Rough figures, taken from calculations and perturbed at random.

In this work, the migration barrier E_m in the [1 0 0] direction for fluorine interstitial migration in hafnium oxide (Pca21, polar orthorhombic, singly negative) at the approximate HSE06 hybrid DFT level is 0.6 eV.
At the approximate r2SCAN meta-GGA level, the E(+/0) - E_VBM for magnesium substituting for zirconium next to lanthanum substituting for zirconium (MgZr–LaZr) in monoclinic zirconia (remark: the host may rearrange around La_Zr–Mg_Zr(+1); a lower state of La_Zr–Mg_Zr(+1) may be missing; the host may rearrange around La_Zr–Mg_Zr(0)) is -0.03 eV.
Checked the approximate r2SCAN+rVV10 with HSE06 band edges conduction-band edge of Mo0.75W0.25S2 above that of WSe2 for Mo0.75W0.25S2 on WSe2 and got -0.82 eV.
With approximate HSE06 hybrid DFT, the valence-band edge of In0.5Ga0.5As above that of InP for the interface between In0.5Ga0.5As and the InP(001) substrate is about 0.47 eV.
Turning to interstitial C next to interstitial F in diamond cubic Si (Fd-3m), the approximate HSE06 hybrid DFT pairing energy (Fermi level at the valence band maximum, positive means attraction) amounts to 0.6 eV.
This section concerns Sn on Si's site next to Zn on Si's site in diamond cubic Si (Fd-3m), whose pairing energy (Fermi level in the middle of the gap, positive means attraction) in approximate HSE06 hybrid DFT is about 0.4 eV.
Within the approximate r2SCAN meta-GGA approximation, the ΔE_seg (Si0.5Ge0.5 bulk → interface) for substitutional Te on Ge or Si sites at the Si0.5Ge0.5/Si(111) interface (0.65×10¹⁴ per cm²) (remark: the alloy is an ordered stand-in) takes the value about 0.0 eV.
